Estimates, from a fitted model

Columns: ML-estimated Debye temperature Θ_D [K]; ML-estimated CTE [ppm/K]
H26Pt4Br12O15: 200 29
P0.95Hf0.05: 350 10
Gd5Ge1.95Al0.05Sb2: 230 12
K3W2O6: 390 15
Au0.94Fe0.06: 160 16
As0.1P0.9: 300 10
ErIn5Co: 250 16
Ca2YIrO6: 460 9